Predictions of a model fitted to DFT for possibly hypothetical materials (not simulated directly)

Calculations on HfPd5Zn4 (P4/mmm, no. 123) with ML-r²SCAN yield a bulk elastic modulus of 161 GPa.
Calculations on TmRu2 (P63/mmc) with ML-r²SCAN yield a bulk elastic modulus of 191 GPa.
Calculations on La2WO6 (P2/c, no. 13) with ML-r²SCAN yield a bulk elastic modulus of 130 GPa.
Calculations on RbGaW2O8 (P2/c, no. 13) with ML-r²SCAN yield a bulk elastic modulus of 74 GPa.